Estimates for ideal, clean interfaces

Compound & Theory & Work of interfacial separation [J/m2] \\
\hline
rhombohedral As (0001) with a hexagonal Zn (10$\bar{1}$0) overlayer & ML-estimated r2SCAN+rVV10 & 0.58 \\
tetragonal NiSi$_3$P$_4$ (102) with a cubic BeS (110) overlayer & ML-estimated r2SCAN+rVV10 & 0.26 \\
tetragonal Pd$_4$Se (100) with an orthorhombic Ru$_5$Si$_3$ (100) overlayer & ML-estimated r2SCAN+rVV10 & 3.99 \\
trigonal SrGeTeO$_6$ (11$\bar{2}$0) with an orthorhombic GeS (100) overlayer & ML-estimated r2SCAN+rVV10 & 1.12 \\